These calculated values have been blurred a little, so none is exact.

Approximate DFT-HSE06 predicts the metastable trap depth Ec − Et (2-/3-) for a germanium substitutional on aluminum in α-aluminium oxide (R-3c, no. 167) (remark: some electrons of Ge_Al(-3) may be the host's own) to be about 0.3 eV.
For TaN on InAlAs2(001) (remark: this method failed a lab check: a barrier's change between two contacts on one III–V crystal; this method failed a lab check: a barrier's change between two nitrides or other such compounds on Si or Ge), the p-type SBH expected from approximate r²SCAN with HSE06 band edges is 0.2 eV.
As for V(Cu)-mediated Pt(Cu) diffusion in fcc copper (Fm-3m, no. 225), the solute-vacancy binding energy (positive = attractive) with approximate DFT-r2SCAN comes out at 0.00 eV.
The entry for the phosphorus-fluorine pair (P(Ge)–F(i)) in zincblende Si0.5Ge0.5 (an ordered alloy) (remark: F_i can rearrange into a lower defect) records the approximate DFT-HSE06 binding energy of the complex (neutral pair from neutral constituents, > 0 is attractive) as 1.51 eV.
Estimated metastable acceptor ionization energy (0/-) for the phosphorus-phosphorus pair (P(Si)–P(Si)) in sinoite (disilicon dinitride oxide) (approximate DFT-r2SCAN): about 4.79 eV.
The ΔEm for 3D migration for migration of the germanium interstitial in zincblende boron monoarsenide (F-43m, no. 216, 2+ charge state) (remark: In r2SCAN a form with the displaced host atom further from the guest, or the host further rearranged, lies up to 0.7 eV below the lowest compact form), according to approximate DFT-HSE06, is 2.15 eV.
For a system consisting of a vacancy of O next to a vacancy of O in hexagonal La2O3 (P-3m1), the approximate DFT-HSE06 trap level Et − Ev (+/0) is about 4.41 eV.
Note that the approximate DFT-r2SCAN free energy of grain boundary segregation for Cl in the Ni matrix (T = 750 K) is about -1.2 eV.
The binding energy of the complex (neutral pair from neutral constituents, > 0 is attractive) for the vacancy-fluorine pair (V(Ca)–F(i)) in CaF2 (calcium difluoride) (Fm-3m, no. 225) (remark: the host may rearrange around v_Ca(0)), according to approximate DFT-HSE06, is about 1.21 eV.
For migration of the sulfur interstitial in zircon-type ZrSiO4 (I41/amd, no. 141, 2- charge state) (remark: In r2SCAN a form with the displaced host atom further from the guest, or the host further rearranged, lies up to 0.7 eV below the lowest compact form), the migration energy (Em) parallel to [0 0 1] expected from approximate DFT-HSE06 is about 0.25 eV.
The table lists the approximate DFT-r2SCAN solute-vacancy binding energy (positive = attractive) for V(Pt)-mediated Zn(Pt) diffusion in fcc platinum (Fm-3m, no. 225) as 0.0 eV.
[approximate DFT-r2SCAN] The free energy of grain boundary segregation for Re in the Ag matrix (T = 500 K) is about -0.17 eV.
Using approximate DFT-r2SCAN, we find that the dopant segregation energy (interface minus Si bulk) for Br as an interstitial at the interface of GaP on Si(001) (0.84×10¹⁴ per cm²) is about 0.36 eV.
